Estimated by a model fitted to DFT

With ML-r2SCAN+rVV10, we obtain for cubic Ir(111) deposited on orthorhombic V₆Si₅(010) an ideal work of separation of 5.29 J m⁻². With ML-r2SCAN+rVV10, we obtain for monoclinic TaAs₂(101̄) deposited on hexagonal TaSi₂(101̄0) an ideal work of separation of 2.05 J m⁻². Calculations on hexagonal AlTi₄N₃(0001) deposited on monoclinic TaON(100) with ML-r2SCAN+rVV10 (remark: this method failed a lab check: work of separation) yield an ideal work of separation of 3.79 J m⁻². Calculations on trigonal HfSe₂(0001) deposited on rhombohedral ZnGeO₃(0001) with ML-r2SCAN+rVV10 yield an ideal work of separation of 0.41 J m⁻². Calculations on cubic YPd₃(110) deposited on cubic Ti₃AlN(110) with ML-r2SCAN+rVV10 yield an ideal work of separation of 5.08 J m⁻². Calculations on Hf(0001) on SiC(112̄0) (4H type) with ML-r2SCAN+rVV10 (remark: this method failed its lab check) yield an ideal work of separation of 4.31 J m⁻². With ML-r2SCAN+rVV10, we obtain for TaN(101̄1) [P6̄2m] deposited on orthorhombic CrB(111) an ideal work of separation of 3.48 J m⁻². With ML-r2SCAN+rVV10, we obtain for P63/mmc Hf(0001) on R-3m B(10-11) (remark: this method failed a lab check: work of separation) an ideal work of separation of 4.84 J m⁻².